Estimated by a model fitted to DFT

Q: What does ML-r2SCAN+rVV10 give for NaBr(100) on Ba5Sb4(100)?
A: The work of separation is 0.35 J/m².

Q: What does ML-r2SCAN+rVV10 give for CeO2(110) on Sr2TiO4(001)?
A: The work of separation is 0.84 J/m².

Task: estimate the ML-r2SCAN+rVV10 result for Nb(110) on cubic La2O3(110) (remark: this method failed a lab check: work of separation).
Answer: work of separation 1.37 J/m²

Q: What does ML-r2SCAN+rVV10 give for Pd2Si(0001) on Sn(110)?
A: The work of separation is 2.14 J/m².

Q: What does ML-r2SCAN+rVV10 give for Cu15Si4(110) on NiAl(110)?
A: The work of separation is 3.12 J/m².

Task: estimate the ML-r2SCAN+rVV10 result for WSi2(101) on Os(10-10).
Answer: work of separation 5.22 J/m²

Q: What does ML-r2SCAN+rVV10 give for monoclinic MoO2(010) on FeNi3(111)?
A: The work of separation is 2.03 J/m².

Q: What does ML-r2SCAN+rVV10 give for Ca(111) on ZnO(10−10) (wurtzite structure) (remark: this method failed a lab check: a work of adhesion's change between two substrates)?
A: The work of separation is 1.77 J/m².

Task: estimate the ML-r2SCAN+rVV10 result for Fm-3m Pd(100) on Cmcm TaB(111).
Answer: work of separation 4.97 J/m²

Task: estimate the ML-r2SCAN+rVV10 result for Pnma NiGe(011) on P63/mmc V2GaC(0001).
Answer: work of separation 3.79 J/m²

Task: estimate the ML-r2SCAN+rVV10 result for CsAgO(100) on BaTe2(101).
Answer: work of separation 0.62 J/m²

Task: estimate the ML-r2SCAN+rVV10 result for ZnWO4(010) with an Ag(001) overlayer (remark: this method failed a lab check: a work of adhesion's change between two substrates).
Answer: work of separation 0.69 J/m²

Task: estimate the ML-r2SCAN+rVV10 result for Cmcm YGe(001) on Fm-3m Ac(100).
Answer: work of separation 1.59 J/m²

Task: estimate the ML-r2SCAN+rVV10 result for LiPd(10-11) on Co2MnAl(111).
Answer: work of separation 3.16 J/m²

Q: What does ML-r2SCAN+rVV10 give for Pm-3m CoAl(111) on Pnma Cr3C(001)?
A: The work of separation is 5.37 J/m².

Q: What does ML-r2SCAN+rVV10 give for ZrSi2(010) on BaAg5(11-21)?
A: The work of separation is 2.04 J/m².